Ti₂Ga on top of diamond(110); ML-r²SCAN with HSE06 band edges (remark: this method failed a lab check); electron barrier height: 4.29 eV